Within ML-DFT-r2SCAN, an amorphous SiO2–HfO2 dielectric stack incorporating a layer of Sr–Nd–O with cation fractions of 75% Sr and 25% Nd (remark: a learned potential made the glass; this method failed a lab check; the HfO2 is largely crystalline) is found to have a threshold voltage shift of -1.045 V.

amorphous SiO2/HfO2 with an oxide layer of 50% Rb and 50% Eu was studied in ML-DFT-r2SCAN (remark: a learned potential made the glass; this method failed a lab check; the HfO2 is largely crystalline), where its threshold voltage shift equals -1.303 V.

Within ML-DFT-r2SCAN, an amorphous SiO2–HfO2 dielectric stack incorporating a layer of Lu–Mo–O with cation fractions of 75% Lu and 25% Mo (remark: a learned potential made the glass; this method failed a lab check; the HfO2 is largely crystalline) is found to have a threshold voltage shift of -0.153 V.

Within ML-DFT-r2SCAN, amorphous SiO2/HfO2 with an oxide layer of 75% Ho and 25% Ta (remark: a learned potential made the glass; this method failed a lab check; the HfO2 is largely crystalline) is found to have a threshold voltage shift of -0.235 V.

Within ML-DFT-r2SCAN, an amorphous SiO2–HfO2 dielectric stack incorporating a layer of Nb–La–O with cation fractions of 75% Nb and 25% La (remark: a learned potential made the glass; this method failed a lab check; the HfO2 is largely crystalline) is found to have a threshold voltage shift of -0.280 V.

Within ML-DFT-r2SCAN, an amorphous SiO2/HfO2 gate stack with 10.9×10¹⁴ cations/cm² in its GeO_x dipole layer (remark: a learned potential made the glass; this method failed a lab check; the HfO2 is largely crystalline) is found to have a threshold voltage shift of -0.060 V.

Within ML-DFT-r2SCAN, an amorphous SiO2/HfO2 gate stack with 10.9×10¹⁴ cations/cm² in its WO_x dipole layer (remark: a learned potential made the glass; this method failed a lab check; the HfO2 is largely crystalline) is found to have a threshold voltage shift of -0.222 V.

Within ML-DFT-r2SCAN, amorphous SiO2/HfO2 with an oxide layer of 75% Ti and 25% P (remark: a learned potential made the glass; this method failed a lab check; the HfO2 is largely crystalline) is found to have a threshold voltage shift of -0.207 V.

amorphous SiO2/HfO2 with an oxide layer of 50% Ta and 50% Zr, at 3.6×10¹⁴ cations/cm² was studied in ML-DFT-r2SCAN (remark: a learned potential made the glass; this method failed a lab check; the HfO2 is largely crystalline), where its threshold voltage shift equals -0.115 V.

an amorphous SiO2–HfO2 dielectric stack incorporating a layer of Gd–La–O with cation fractions of 50% Gd and 50% La was studied in ML-DFT-r2SCAN (remark: a learned potential made the glass; this method failed a lab check; the HfO2 is largely crystalline), where its threshold voltage shift equals -0.561 V.

Within ML-DFT-r2SCAN, an amorphous SiO2–HfO2 dielectric stack incorporating a layer of Yb–Ta–O with cation fractions of 75% Yb and 25% Ta (remark: a learned potential made the glass; this method failed a lab check; the HfO2 is largely crystalline) is found to have a threshold voltage shift of -0.171 V.

amorphous SiO2/HfO2 with an oxide layer of 50% Ag and 50% Zr, at 3.6×10¹⁴ cations/cm² was studied in ML-DFT-r2SCAN (remark: a learned potential made the glass; this method failed a lab check; the HfO2 is largely crystalline), where its threshold voltage shift equals -0.677 V.

an amorphous SiO2/HfO2 gate stack with 10.9×10¹⁴ cations/cm² in its SnO_x dipole layer was studied in ML-DFT-r2SCAN (remark: a learned potential made the glass; this method failed a lab check; the HfO2 is largely crystalline), where its threshold voltage shift equals -0.016 V.

amorphous SiO2/HfO2 with an oxide layer of 75% Ga and 25% Na was studied in ML-DFT-r2SCAN (remark: a learned potential made the glass; this method failed a lab check; the HfO2 is largely crystalline), where its threshold voltage shift equals -0.476 V.

amorphous SiO2/HfO2 with an oxide layer of U was studied in ML-DFT-r2SCAN (remark: a learned potential made the glass; this method failed a lab check; the HfO2 is largely crystalline), where its threshold voltage shift equals -0.257 V.

an amorphous SiO2–HfO2 dielectric stack incorporating a layer of Nb–In–O with cation fractions of 75% Nb and 25% In was studied in ML-DFT-r2SCAN (remark: a learned potential made the glass; this method failed a lab check; the HfO2 is largely crystalline), where its threshold voltage shift equals -0.177 V.

amorphous SiO2/HfO2 with an oxide layer of 75% Al and 25% Pb was studied in ML-DFT-r2SCAN (remark: a learned potential made the glass; this method failed a lab check; the HfO2 is largely crystalline), where its threshold voltage shift equals -0.209 V.

Within ML-DFT-r2SCAN, BiO_x-inserted amorphous SiO2/HfO2 (remark: a learned potential made the glass; this method failed a lab check; the HfO2 is largely crystalline) is found to have a threshold voltage shift of -0.719 V.

amorphous SiO2/HfO2 with an oxide layer of 75% Na and 25% V was studied in ML-DFT-r2SCAN (remark: a learned potential made the glass; this method failed a lab check; the HfO2 is largely crystalline), where its threshold voltage shift equals -1.340 V.

an amorphous SiO2–HfO2 dielectric stack incorporating a layer of W–Sm–O with cation fractions of 75% W and 25% Sm was studied in ML-DFT-r2SCAN (remark: a learned potential made the glass; this method failed a lab check; the HfO2 is largely crystalline), where its threshold voltage shift equals -0.257 V.

Within ML-DFT-r2SCAN, amorphous SiO2/HfO2 with an oxide layer of In, at 10.9×10¹⁴ cations/cm² (remark: a learned potential made the glass; this method failed a lab check; the HfO2 is largely crystalline) is found to have a threshold voltage shift of -0.168 V.

an amorphous SiO2–HfO2 dielectric stack incorporating a layer of Mo–W–O with cation fractions of 75% Mo and 25% W was studied in ML-DFT-r2SCAN (remark: a learned potential made the glass; this method failed a lab check; the HfO2 is largely crystalline), where its threshold voltage shift equals -0.223 V.

an amorphous SiO2–HfO2 dielectric stack incorporating a layer of In–Al–O with cation fractions of 75% In and 25% Al was studied in ML-DFT-r2SCAN (remark: a learned potential made the glass; this method failed a lab check; the HfO2 is largely crystalline), where its threshold voltage shift equals -0.096 V.

an amorphous SiO2–HfO2 dielectric stack incorporating a layer of Ce–La–O with cation fractions of 75% Ce and 25% La was studied in ML-DFT-r2SCAN (remark: a learned potential made the glass; this method failed a lab check; the HfO2 is largely crystalline), where its threshold voltage shift equals -0.509 V.